P63/mmc Zr3Al3C5(0001) on C2/c BiVO4(010) was studied in ML-r2SCAN+rVV10 with HSE06 band edges (remark: this method failed a lab check), where its electron barrier equals 0.33 eV. Within ML-r2SCAN+U+rVV10, Rb<sub>5</sub>TiW<sub>2</sub>Br<sub>4</sub>Cl<sub>12</sub> (space group No. 83) is found to have an electron effective mass of 6.3 m_e. Within ML-r2SCAN+U+rVV10, ordered K<sub>0.5</sub>Rb<sub>0.5</sub>VBr<sub>4</sub> (space group No. 148) is found to have an electron effective mass of 20.8 m_e. Sr<sub>2</sub>SnTe<sub>4</sub> (space group No. 40) was studied in ML-r2SCAN+rVV10, where its electron effective mass equals 0.38 m_e. CaLa2N2 (space group Immm) was studied in ML-r2SCAN meta-GGA, where its formation energy equals -1.18 eV/atom. Within ML-r2SCAN meta-GGA, the (10-12) face of ordered Sc<sub>0.5</sub>In<sub>0.5</sub>TiN (space group No. 194) is found to have a work function of 3.49 eV. Within ML-r2SCAN with HSE06's shift, amorphous Sr38Al35Si27 oxide (remark: a learned potential made the glass; this method failed a lab check) is found to have an estimated Tauc gap of 5.66 eV. Sr<sub>4</sub>Tb<sub>6</sub>Zn<sub>3</sub>Co<sub>4</sub>Ge<sub>9</sub> (space group No. 12) was studied in ML-r2SCAN meta-GGA (remark: 4f levels left out), where its estimated band gap equals 0.00 eV. Within ML-r2SCAN meta-GGA, Gd2PH3 (space group P-3m1) is found to have an electron effective mass of 0.38 m_e. the ScTaO<sub>4</sub>(110) [P2/c]/CdZnTe<sub>2</sub>(112) [P-4m2] [zincblende (110)] heterointerface was studied in ML-r2SCAN+rVV10 with HSE06 band edges, where its valence offset (film less substrate) equals -3.24 eV. Within ML-r2SCAN+rVV10, Sc<sub>2</sub>Ti<sub>10</sub>Ir<sub>5</sub>PtW<sub>6</sub> (space group No. 65) is found to have an estimated band gap of 0.00 eV. Within ML-r2SCAN+rVV10 with HSE06 band edges, Pt(111) on BeAl2O4(100) (olivine structure) is found to have an electron barrier of 5.93 eV. Within ML-r2SCAN+rVV10 with HSE06 band edges, NbP(101) [I4<sub>1</sub>md] on a GaN(11-20) [P6<sub>3</sub>mc] substrate (remark: this method failed a lab check) is found to have an electron barrier of 0.90 eV. amorphous Al<sub>0.73</sub>Ti<sub>0.23</sub>Si<sub>0.04</sub>O<sub>1.635</sub> was studied in ML-r2SCAN+rVV10 (remark: a learned potential made the glass), where its formation energy equals -3.24 eV/atom. RbSm<sub>2</sub>CuSe<sub>4</sub> (space group No. 4) was studied in ML-r2SCAN+rVV10, where its shear modulus equals 26.4 GPa. K<sub>2</sub>Mg<sub>4</sub>MnO<sub>4</sub>(ClO<sub>4</sub>)(OH)<sub>8</sub> (space group No. 4) was studied in ML-HSE06 hybrid DFT, where its estimated band gap equals 2.25 eV. amorphous P42Ba37Al14Ir7 was studied in ML-r2SCAN meta-GGA (remark: a learned potential made the glass; the modulus is about 15% above a fully relaxed glass's), where its Young's modulus equals 37.5 GPa. amorphous BBaSrO<sub>x</sub>N<sub>y</sub> (B:Ba:Sr = 78:13:9, O:N = 46:54) was studied in ML-r2SCAN+rVV10 (remark: a learned potential made the glass), where its density equals 3.12 g/cm³. A La substitutional on Sr in Sr<sub>4</sub>AlSbO<sub>8</sub> (space group No. 14) (growth conditions giving the lowest defect formation energy) was studied in ML-r2SCAN with HSE06 band edges (remark: further charges may be stable), where its formation energy with Fermi level in mid gap equals -0.25 eV. CaIn<sub>2</sub>P<sub>2</sub>(0001) [P6<sub>3</sub>/mmc] grown on Sc<sub>2</sub>Si<sub>2</sub>O<sub>7</sub>(010) [C2/m] was studied in ML-r2SCAN+rVV10 (remark: this method failed a lab check), where its work of separation equals 1.02 J/m². Within ML-r2SCAN meta-GGA, TaSeN (space group P21/c) (temperature: 300) is found to have a mean lattice thermal conductivity with one isotope of each element at 300 K by the Boltzmann equation in r2SCAN of 17.8 W/(m K). Ba and Zr on each other's sites in ZrBa2 (space group Immm) (charge: 0) was studied in ML-r2SCAN meta-GGA, where its energy to exchange two nearby atoms equals 1.19 eV. Within ML-r2SCAN meta-GGA, the (321) face of Be<sub>31</sub>ZnC<sub>16</sub> (space group No. 217) is found to have an ionization potential of 3.68 eV. Within ML-r2SCAN meta-GGA, the (101) face of Na<sub>2</sub>Sn<sub>2</sub>O<sub>5</sub> (space group No. 11) is found to have an ionization potential of 5.55 eV.